Machine-learning estimates, not calculations

Crystal	Method	Remark	Work of separation [J/m²]
perovskite Ti3AlC(110) covered by orthorhombic ScSi(010)	estimated r²SCAN+rVV10	-	3.44
cubic ZnGa2O4(110) covered by CsCl-type SmRh(110)	estimated r²SCAN+rVV10	this method failed a lab check: work of separation	2.74
Ni(111) on an α-MoB-type MoB(112) substrate	estimated r²SCAN+rVV10	this method has passed no lab check, and failed one on pairs that react	4.46
Rh(001) on a N-terminated ε-Fe2N-type Ta2N(11−21) substrate	estimated r²SCAN+rVV10	this method has passed no lab check, and failed one on pairs that react	3.82
C15 YRh2(111) covered by L12 NbRh3(111)	estimated r²SCAN+rVV10	-	4.04
cubic Fe(100) covered by tetragonal Ba2Nb5O9(001)	estimated r²SCAN+rVV10	-	3.15
cubic MgPd(100) covered by cubic ZrMo2(111)	estimated r²SCAN+rVV10	-	4.13
orthorhombic Zn2SnO4(010) [spinel (110)] covered by orthorhombic LaYO3(100)	estimated r²SCAN+rVV10	-	2.04
cubic TiN(100) covered by rock-salt ThSe(100)	estimated r²SCAN+rVV10	-	1.24
cubic Na2S(111) covered by D03 Fe3Al(110)	estimated r²SCAN+rVV10	this method failed a lab check: work of separation	0.67
monoclinic Nb2O5(100) covered by tetragonal Pd4S(110)	estimated r²SCAN+rVV10	this method failed a lab check: work of separation	1.26
rock-salt MgO(100) covered by orthorhombic SrGd2O4(001)	estimated r²SCAN+rVV10	-	0.64
Fm-3m ThN(100) on P63/mmc ZrNi3(0001)	estimated r²SCAN+rVV10	-	2.61
Pm-3m Cu3Au(111) on P6/mmm ScB2(0001)	estimated r²SCAN+rVV10	-	3.89
hexagonal MgTe(10-10) covered by hexagonal Co(10-10)	estimated r²SCAN+rVV10	this method failed a lab check: work of separation	1.28
rhombohedral AlF3(10-14) covered by cubic TiRu(110)	estimated r²SCAN+rVV10	this method failed a lab check: work of separation	1.08